Estimated by a model fitted to DFT

| compound | theory | remark | interfacial work of separation [J/m^2] |
|---|---|---|---|
| tetragonal HfH$_2$(101)/HfO$_2$(100) [Pca2$_1$] | ML-r2SCAN+rVV10 | this method failed a lab check: work of separation | 1.69 |
| hexagonal C(0001)/orthorhombic CrB(111) | ML-r2SCAN+rVV10 | - | 0.24 |
| monoclinic Ti$_8$Se$_3$(001)/rhombohedral InF$_3$(11-20) | ML-r2SCAN+rVV10 | this method failed a lab check: work of separation | 2.8 |
| rhombohedral AlF$_3$(0001)/rhombohedral TeO$_3$(0001) | ML-r2SCAN+rVV10 | - | 1.91 |
| cubic Cs(110)/orthorhombic LaYO$_3$(100) | ML-r2SCAN+rVV10 | this method failed a lab check: work of separation | 0.34 |
| cubic Bi$_2$Ir$_2$O$_7$(110)/orthorhombic Sr$_2$SnS$_4$(100) | ML-r2SCAN+rVV10 | this method failed a lab check: work of separation | 1.22 |
| orthorhombic SrSn(001)/tetragonal ZnSnSb$_2$(100) | ML-r2SCAN+rVV10 | this method failed a lab check: work of separation | 1.06 |
| orthorhombic Cu$_3$Sn(001)/tetragonal Pt$_2$Si(112) | ML-r2SCAN+rVV10 | - | 2.58 |